These calculated values have been blurred a little, so none is exact.

As for a bilayer with CdI2 on top of PbI2 (remark: this method failed a lab check: barrier for holes), the VBO (bottom layer relative to the top layer) with approximate r2SCAN+rVV10 with HSE06 band edges comes out at about -0.1 eV.
The approximate r2SCAN+rVV10 with HSE06 band edges data give the VBO (bottom layer relative to the top layer) for a bilayer with HfS3 on top of WSi2N4 (remark: this method failed a lab check: barrier for holes) as about 0.40 eV.
The value we adopt for the approximate r2SCAN+rVV10 with HSE06 band edges VBO (bottom layer relative to the top layer) of InSe on Bi2Te2S (remark: this method failed a lab check: barrier for holes) is 1.19 eV.
For a bilayer with Mo0.25W0.75S2 on top of HfS2 (remark: this method failed a lab check: barrier for holes), the VBO (bottom layer relative to the top layer) expected from approximate r2SCAN+rVV10 with HSE06 band edges is about -1.30 eV.
Going by approximate r2SCAN+rVV10 with HSE06 band edges, the VBO (bottom layer relative to the top layer) for a bilayer with YOI on top of MoTeSe (remark: this method failed a lab check: barrier for holes) should be 0.74 eV.
We consider a bilayer with Mo0.25W0.75S2 on top of WSeS (remark: this method failed a lab check: barrier for holes), for which the approximate r2SCAN+rVV10 with HSE06 band edges VBO (bottom layer relative to the top layer) is about -0.05 eV.
Approximate r2SCAN+rVV10 with HSE06 band edges | a bilayer with HgI2 on top of GaS (remark: this method failed a lab check: barrier for holes) | VBO (bottom layer relative to the top layer) | about -0.40 eV
Entry for a bilayer with Mo0.75W0.25Se2 on top of HfSeS (remark: this method failed a lab check: barrier for holes): approximate r2SCAN+rVV10 with HSE06 band edges VBO (bottom layer relative to the top layer) = about -0.4 eV.
Using approximate r2SCAN+rVV10 with HSE06 band edges, we find that the VBO (bottom layer relative to the top layer) for arsenene on WSTe (remark: this method failed a lab check: barrier for holes) is 0.5 eV.
Based on approximate r2SCAN+rVV10 with HSE06 band edges, the VBO (bottom layer relative to the top layer) for a bilayer with MoS2 on top of MgPSe3 (remark: this method failed a lab check: barrier for holes) is estimated at -0.36 eV.
In the approximate r2SCAN+rVV10 with HSE06 band edges description of a bilayer with ZrSeS on top of GeSe (remark: unreliable, as it has next to no gap; this method failed a lab check: barrier for holes), the VBO (bottom layer relative to the top layer) is about 0.49 eV.
